Estimated by a model fitted to DFT

At the estimated r2SCAN+rVV10 level, α-CaF2(110) with a cubic ZrRh3(100) overlayer (remark: this method failed a lab check: work of separation) shows a work of separation of 0.93 J/m^2.
According to estimated r2SCAN+rVV10, P-4m2 AlInAs2(100) [zincblende (110)] on P-43n Ag3PO4(110) has a work of separation of 1.72 J/m^2.
At the estimated r2SCAN+rVV10 level, P63/mmc Ti(10-10) on Pm-3m ScPt3(111) shows a work of separation of 5.16 J/m^2.
According to estimated r2SCAN+rVV10, orthorhombic Mo2C(010) with a face-centered cubic Th(110) overlayer has a work of separation of 3.88 J/m^2.
According to estimated r2SCAN+rVV10, P6222 NbGe2(0001) on Fm-3m Mg2Sn(111) (remark: this method failed a lab check: work of separation) has a work of separation of 1.71 J/m^2.
At the estimated r2SCAN+rVV10 level, Si-ended Mo3Si(110) with an Y(0001) overlayer (remark: this method has passed no lab check, and failed one on pairs that react) shows a work of separation of 3.18 J/m^2.
At the estimated r2SCAN+rVV10 level, TiAl-ended Ti3AlC(111) with a NiAl(110) overlayer (remark: this method has passed no lab check, and failed one on pairs that react) shows a work of separation of 3.65 J/m^2.
According to estimated r2SCAN+rVV10, AlB2-type ThNi2(0001) with a tetragonal Zr2Si(211) overlayer has a work of separation of 4.24 J/m^2.